Estimated by a model fitted to DFT

ML-HSE06 predicts that a Ga substitutional on B complexed with an interstitial Cl atom in hexagonal boron nitride (remark: shallow levels aren't counted) has a transition level ε(1+/1-) measured from the VBM of 3.22 eV. surrogate r2SCAN predicts that the Sn–vacancy pair moving on the Zn sublattice in zinc-blende ZnSe (space group F-43m, no. 216) (charge state 0) has a migration barrier of 1.68 eV. surrogate HSE06 predicts that a P substitutional on Y complexed with an O monovacancy in cubic yttrium oxide (space group Ia-3, no. 206) has a binding energy E_b for (P_Y–V_O)¹⁺ from P_Y⁰ + V_O¹⁺ (positive = bound) of 1.02 eV. ML-predicted HSE06 gives a Ti substitutional on Si complexed with a vanadium substitutional on C in 3C-silicon carbide (space group F-43m, no. 216) a binding energy E_b for (Ti_Si–vanadium_C)⁰ from Ti_Si⁰ + vanadium_C⁰ (positive = bound) of 0.56 eV. surrogate HSE06 gives a Ca monovacancy complexed with an interstitial Ni atom in fluorite calcium fluoride a binding energy E_b for neutral pair from neutral constituents (positive = bound) of 8.52 eV. surrogate HSE06 predicts that Mn on Ga's site next to O on As's site in zinc-blende GaAs (space group F-43m) (remark: shallow levels aren't counted) has a transition level ε(1-/2-) measured down from the CBM of 0.07 eV. estimated HSE06 predicts that a Zn substitutional on La complexed with an interstitial C atom in hexagonal lanthanum oxide has a binding energy E_b for neutral pair from neutral constituents (positive = bound) of 3.43 eV. ML-estimated r2SCAN predicts that Ni_i diffusion in ordered zinc-blende Si0.5Ge0.5 (space group F-43m, no. 216) (charge state 0) has a migration barrier of 0.57 eV. ML-estimated r2SCAN predicts that Au migration by the interstitial mechanism in YOF (space group R-3m) (rhombohedral, charge -1) has a migration barrier of 1.37 eV. estimated HSE06 gives Sn_i diffusion in cuprite cuprous oxide (space group Pn-3m, no. 224) (charge state +4) a migration barrier of 1.11 eV. ML-r2SCAN gives Au migration by the vacancy mechanism in TaN (space group P-6m2) (WC-type, on N's site, paired with a vacancy of N) a migration barrier of 4.9 eV. estimated HSE06 predicts that a Sr substitutional on Si complexed with a Ti substitutional on Si in β-silicon nitride has a binding energy E_b for (Sr_Si–Ti_Si)⁰ from Sr_Si⁰ + Ti_Si⁰ (positive = bound) of 0.68 eV. ML-estimated r2SCAN gives the Cd–vacancy pair moving on the Hf sublattice in polar orthorhombic hafnium oxide (space group Pca21, no. 29) (charge state -6) a migration barrier of 2.36 eV. estimated HSE06 predicts that Co migration by the interstitial mechanism in TiO2 (space group I41/amd) (anatase, charge 0) has a migration barrier of 0.63 eV. ML-HSE06 predicts that a Zn substitutional on Si complexed with an O monovacancy in alpha-quartz silica (remark: shallow levels aren't counted) has a transition level ε(2+/1+) measured from the VBM of 0.19 eV. ML-HSE06 predicts that a La substitutional on Sc complexed with a Te substitutional on O in cubic scandium oxide (remark: shallow levels aren't counted) has a transition level ε(4+/2+) measured from the VBM of 1.02 eV. ML-estimated HSE06 predicts that Mo migration by the interstitial mechanism in ZrO2 (space group P42/nmc) (tetragonal, charge +1) has a migration barrier of 2.13 eV. ML-estimated HSE06 predicts that C migration by the interstitial mechanism in Ge (space group Fd-3m) (diamond-cubic, charge -2) has a migration barrier of 0.67 eV. ML-HSE06 gives an I substitutional on N complexed with a N monovacancy in wurtzite gallium nitride a binding energy E_b for E_F at the CBM (positive = bound) of 1.66 eV. ML-estimated HSE06 gives W_i diffusion in bixbyite indium oxide (space group Ia-3, no. 206) (charge state +4) a migration barrier of 1.63 eV. ML-HSE06 gives a S substitutional on O complexed with a Mg monovacancy in magnesium oxide (space group Fm-3m, no. 225) a binding energy E_b for E_F at the VBM (positive = bound) of 5.9 eV. ML-r2SCAN gives Cl migration by the vacancy mechanism in InP (space group F-43m) (zinc-blende, on P's site, paired with a vacancy of P, charge +3) a migration barrier of 2.23 eV. ML-estimated HSE06 gives a Ca substitutional on W complexed with a P substitutional on W in 2H-tungsten diselenide (remark: shallow levels aren't counted) a transition level ε(2-/3-) measured from the VBM of 1.35 eV. ML-HSE06 gives Ga migration by the interstitial mechanism in Si2N2O (space group Cmc21) (orthorhombic, charge -1) a migration barrier of 0.76 eV. ML-estimated HSE06 predicts that a substitutional B atom complexed with a substitutional Ga atom in diamond (carbon) has a binding energy E_b for (B_C–Ga_C)¹⁻ from B_C¹⁻ + Ga_C⁰ (positive = bound) of 0.31 eV. ML-estimated HSE06 predicts that a Be substitutional on Ge complexed with an interstitial H atom in alpha-quartz germanium dioxide (remark: shallow levels aren't counted) has a transition level ε(1+/0) measured from the VBM of 1.48 eV. surrogate HSE06 predicts that a B substitutional on Al complexed with an interstitial N atom in alpha-alumina (space group R-3c, no. 167) has a binding energy E_b for (B_Al–N_i)⁰ from B_Al⁰ + N_i⁰ (positive = bound) of 1.12 eV. ML-predicted r2SCAN predicts that the Br–vacancy pair moving on the Ni sublattice in fcc nickel (space group Fm-3m, no. 225) has a migration barrier of 1.25 eV. ML-estimated r2SCAN gives the Br–vacancy pair moving on the Ti sublattice in hcp titanium (space group P63/mmc, no. 194) a migration barrier of 0.98 eV. estimated HSE06 gives a Ge substitutional on Hf complexed with an interstitial Fe atom in hafnium silicate (space group I41/amd, no. 141) a binding energy E_b for (Ge_Hf–Fe_i)⁰ from Ge_Hf⁰ + Fe_i⁰ (positive = bound) of 1.24 eV. ML-estimated r2SCAN gives the Co–vacancy pair moving on the N sublattice in rock-salt titanium nitride (space group Fm-3m, no. 225) a migration barrier of 3.57 eV. ML-estimated HSE06 predicts that a Nb substitutional on Zr complexed with a Ta substitutional on Si in zirconium silicate (space group I41/amd, no. 141) has a binding energy E_b for (Nb_Zr–Ta_Si)²⁺ from Nb_Zr¹⁺ + Ta_Si¹⁺ (positive = bound) of -0.09 eV.